Machine-learning estimates, not calculations

surrogate r²SCAN+rVV10 run on Fm-3m ScS(100)/Pnma BiCuS2(001) interface (remark: this method failed a lab check: work of separation) finished: work of separation = 1.11 J/m²
surrogate r²SCAN+rVV10 run on P6/mmm ThIr5(0001)/Fm-3m YH2(110) interface finished: work of separation = 3.39 J/m²
surrogate r²SCAN+rVV10 run on P21/m HfTe3(001)/Pm-3m YPd3(111) interface finished: work of separation = 1.51 J/m²
surrogate r²SCAN+rVV10 run on I4/mcm Mo2B(001)/Pm-3m TbZn(100) interface finished: work of separation = 3.93 J/m²